Estimated by a model fitted to DFT

Crystal & Theory & Remark & Work of interfacial separation [J/m^2] \\
\hline
Cmcm ScSi(001) on F-43m GaP(100) & ML-predicted r2SCAN+rVV10 & this method failed a lab check: work of separation & 2.09 \\
film of AuZn(100) on terbium arsenide (100) & ML-predicted r2SCAN+rVV10 & - & 1.55 \\
Fm-3m LaTe(100) on P63/mmc BaAgP(10-10) & ML-predicted r2SCAN+rVV10 & this method failed a lab check: work of separation & 0.82 \\
P-3m1 PtTe2(0001) on Pnma GeS(100) & ML-predicted r2SCAN+rVV10 & this method failed a lab check: work of separation & 0.35 \\
P63/mmc Ti2GaC(0001) on R-3m NaErS2(0001) & ML-predicted r2SCAN+rVV10 & this method failed a lab check: work of separation & 1.48 \\
film of palladium(111) on AuSn(10$\bar{1}$1) & ML-predicted r2SCAN+rVV10 & - & 3.01 \\
film of CaAg(001) on SrN$_2$O$_6$(110) & ML-predicted r2SCAN+rVV10 & this method failed a lab check: work of separation & 1.79 \\
film of magnesium(10$\bar{1}$1) on ditungsten carbide (101) & ML-predicted r2SCAN+rVV10 & - & 3.08 \\
film of nickel arsenide (10$\bar{1}$0) on Sr$_3$GeO(100) & ML-predicted r2SCAN+rVV10 & this method failed a lab check: work of separation & 1.62 \\
Aea2 Si2CN4(100) on R-3m LiCoO2(0001) & ML-predicted r2SCAN+rVV10 & - & 0.5 \\
film of hexagonal cobalt(10$\bar{1}$1) on tungsten diselenide (0001) & ML-predicted r2SCAN+rVV10 & this method failed a lab check: work of separation & 0.9 \\
film of Y$_5$Ge$_3$(10$\bar{1}$0) on copper(100) & ML-predicted r2SCAN+rVV10 & - & 2.78 \\
film of nickel(110) on ferroelectric orthorhombic hafnium oxide (110) & ML-predicted r2SCAN+rVV10 & this method failed a lab check: work of separation & 2.57 \\
film of AuSn(0001) on hexagonal silicon nitride (0001) & ML-predicted r2SCAN+rVV10 & this method failed a lab check: work of separation & 2.05 \\
film of dicobalt silicide (001) on thorium(100) & ML-predicted r2SCAN+rVV10 & - & 3.81 \\
Fm-3m Al(100) on Pnnm PtGe2(010) & ML-predicted r2SCAN+rVV10 & - & 2.28 \\